ML-r²SCAN with HSE06's shift predicts that a-Hf$_{0.6}$Ti$_{0.4}$O$_{2}$ (remark: a learned potential made the glass; this method failed a lab check) has a predicted Tauc bandgap E$_{g}$ of 4.23 eV.
ML-r²SCAN+rVV10 with HSE06 band edges predicts that a Td-WTe$_{2}$(001) contact to orthorhombic antiperovskite Sr$_{3}$SiO(010) (remark: this method failed a lab check) has a Schottky barrier height for electrons of 0.77 eV.
ML-r²SCAN+rVV10 with HSE06 band edges predicts that trigonal BaMg$_{2}$Bi$_{2}$(0001) on top of monoclinic HfSe$_{3}$(001) has a valence-band edge of BaMg$_{2}$Bi$_{2}$ above that of HfSe$_{3}$ of 0.96 eV.
ML-r2SCAN predicts that Al$_{16}$Cu$_{15}$Te$_{28}$Pt$_{4}$Rh in No. 146 has an ion-clamped dielectric constant (r²SCAN) of 12.2.